Machine-learning estimates, not calculations

According to surrogate r2SCAN meta-GGA, Co migration by the interstitial mechanism in LiTaO3 [R3c] (rhombohedral, charge +1) has a migration barrier of 1.18 eV.
According to estimated HSE06 hybrid DFT, As on N's site next to C on Al's site in wurtzite AlN [P63mc] has a complex binding energy (As(N)⁰ + C(Al)⁰ ⇌ (As(N)-C(Al))⁰, isolated defects minus complex) of 2.31 eV.
According to surrogate HSE06 hybrid DFT, the (K(Ga)–Si(Ga)) defect complex in InGaZnO₄ [P2/m] (atomically ordered alloy) (remark: shallow levels aren't counted) has a charge-state transition level (0/+1) referenced to the VBM of 0.84 eV.
At the estimated HSE06 hybrid DFT level, the (S(O)–Zr(Zn)) defect complex in zincite (ZnO) shows a complex binding energy (S(O)⁰ + Zr(Zn)⁺² ⇌ (S(O)-Zr(Zn))⁺², isolated defects minus complex) of -0.23 eV.
According to ML-r2SCAN meta-GGA, Vac(Ga)-mediated Ni(Ga) diffusion in wurtzite GaN [P6₃mc] (q = -2) has a migration barrier of 2.23 eV.
At the ML-estimated HSE06 hybrid DFT level, the (Ta(Zr)–Te(O)) defect complex in monoclinic ZrO₂ (remark: shallow levels aren't counted) shows a charge-state transition level (-2/-1) referenced to the VBM of 5.1 eV.
According to ML-HSE06 hybrid DFT, F on O's site next to Ni on Al's site in α-Al2O3 [R-3c] has a complex binding energy (E_F at the CBM, isolated defects minus complex) of 1.38 eV.
According to ML-predicted HSE06 hybrid DFT, the (Al(C)–Niᵢ) defect complex in C [Fd3̄m] has a complex binding energy (E_F at the VBM, isolated defects minus complex) of 1.87 eV.
According to ML-r2SCAN meta-GGA, diffusion of interstitial Br in rutile GeO₂ [P4₂/mnm] (q = +3) has a migration barrier of 1.54 eV.
At the surrogate HSE06 hybrid DFT level, the (B(Si)–La(Si)) defect complex in β-Si₃N₄ [P6₃/m] (remark: shallow levels aren't counted) shows a charge-state transition level (-2/-1) referenced to the VBM of 2.37 eV.
According to estimated HSE06 hybrid DFT, the (O(P)–Vac(P)) defect complex in cubic InP [F4̄3m] (remark: shallow levels aren't counted) has a charge-state transition level (0/+2) referenced to the VBM of 0.74 eV.
According to ML-predicted HSE06 hybrid DFT, the (Ge(Ga)–Sc(Ga)) defect complex in monoclinic Ga₂O₃ has a complex binding energy (Ge(Ga)⁺¹ + Sc(Ga)⁰ ⇌ (Ge(Ga)-Sc(Ga))⁺¹, isolated defects minus complex) of 0.04 eV.
At the ML-HSE06 hybrid DFT level, Mg on Al's site next to interstitial F in zinc-blende AlAs [F-43m] shows a complex binding energy (Mg(Al)⁻¹ + Fᵢ⁻¹ ⇌ (Mg(Al)-Fᵢ)⁻², isolated defects minus complex) of -0.13 eV.
According to ML-estimated HSE06 hybrid DFT, the (Hᵢ–Mnᵢ) defect complex in cubic Sc₂O₃ [Ia3̄] (remark: shallow levels aren't counted) has a charge-state transition level (+3/+4) referenced to the VBM of 1.62 eV.
At the ML-predicted HSE06 hybrid DFT level, the (Na(Zn)–P(S)) defect complex in zinc-blende ZnS (remark: shallow levels aren't counted) shows an acceptor ionization energy (-1/0) of 1.14 eV.
According to ML-estimated HSE06 hybrid DFT, the (Ge(Y)–La(Y)) defect complex in C-type Y₂O₃ (remark: shallow levels aren't counted) has a charge-state transition level (+1/+2) referenced to the VBM of 0.41 eV.
At the ML-predicted HSE06 hybrid DFT level, the (Na(Ti)–Naᵢ) defect complex in rutile TiO₂ (remark: shallow levels aren't counted) shows a charge-state transition level (-2/0) referenced to the VBM of 0.78 eV.
According to ML-predicted HSE06 hybrid DFT, the (Ca(Hf)–Te(O)) defect complex in monoclinic HfO₂ has a complex binding energy (Ca(Hf)⁻² + Te(O)⁺² ⇌ (Ca(Hf)-Te(O))⁰, isolated defects minus complex) of 1.89 eV.
At the ML-estimated HSE06 hybrid DFT level, W on Zn's site next to interstitial O in zinc-blende ZnSe [F-43m] (remark: shallow levels aren't counted) shows an acceptor ionization energy (-1/0) of 2.36 eV.
At the estimated r2SCAN meta-GGA level, Pt migration by the interstitial mechanism in CaF2 [Fm-3m] (fluorite-type, charge 0) shows a migration barrier of 0.97 eV.
At the ML-estimated HSE06 hybrid DFT level, the (Ca(Zn)–Nᵢ) defect complex in zinc-blende ZnTe (remark: shallow levels aren't counted) shows a donor ionization energy (0/+1) of 2.06 eV.
At the ML-estimated HSE06 hybrid DFT level, the (Cl(P)–Y(Ga)) defect complex in zinc-blende GaP (remark: shallow levels aren't counted) shows a charge-state transition level (0/+1) referenced to the VBM of 1.52 eV.
At the estimated HSE06 hybrid DFT level, the (Ta(In)–Crᵢ) defect complex in c-In₂O₃ (remark: shallow levels aren't counted) shows a charge-state transition level (+4/+5) referenced to the VBM of 0.88 eV.
At the ML-estimated r2SCAN meta-GGA level, diffusion of interstitial W in diamond-cubic Si [Fd3̄m] (q = +1) shows a migration barrier of 1.79 eV.